Lu₂S₅Sc₄Si (space group Cm) by ML-DFT (r2SCAN) -> predicted Eg 0.0 eV
CaCu₂S₂ (space group I4₁/amd) by ML-DFT (r2SCAN) -> predicted Eg 2.0 eV
IrRhTaTi (space group I4̄m2) by ML-DFT (r2SCAN) -> predicted Eg 0.0 eV
RaCaF4 (space group Cmc21) by ML-r2SCAN+rVV10 -> predicted Eg 7.0 eV